Formula	Space group	Functional	B0 [GPa]
Mn3Ag12Ga	Im-3m	ML-r2SCAN	100
C16H14CuIN2S3	P-1	ML-r2SCAN+rVV10	12.6
Nb3InSn	No. 11	ML-r2SCAN	138
Nb6Ni16Si7	Fm-3m	ML-r2SCAN	234